Formula & Space group & System & Theory & Remark & Result \\
\hline
AlSb/In$_x$Ga$_{1-x}$As (x = 0.25) interface, pseudomorphic on InP(001) & - & - & ML-HSE06+SOC & this method failed a lab check & electron barrier from the first layer into the second -0.78 eV \\
TiPtGe(100)/Sr$_3$As$_4$(110) & - & - & ML-r2SCAN+rVV10 with HSE06 band edges & - & valence offset (film less substrate) 0.24 eV \\
SmRh(100) on top of CdCl$_2$(0001) & - & - & ML-r2SCAN+rVV10 & this method failed a lab check & work of separation 1.08 J/m² \\
Pd4AlSi & Pmc21 & - & ML-r²SCAN & - & plasma frequency 3.93 eV \\
Ge2S3I2 & P-4 & - & ML-DD-r2SCANH with spin-orbit coupling & - & estimated band gap 3.67 eV \\
GeTeClF & Pna21 & (011) surface & ML-r²SCAN & - & surface energy 0.06 J/m² \\
GaAs/In$_x$Al$_{1-x}$P (x = 0.3125) interface, pseudomorphic on Ge(001) & - & - & ML-HSE06+SOC & this method failed a lab check & electron barrier from the first layer into the second -0.03 eV \\
In0.5625Ga0.4375As/ZnS0.5Se0.5 on Zn0.6875Mg0.3125S(001) & - & - & ML-HSE06+SOC & this method failed a lab check & electron barrier from the first layer into the second 0.60 eV \\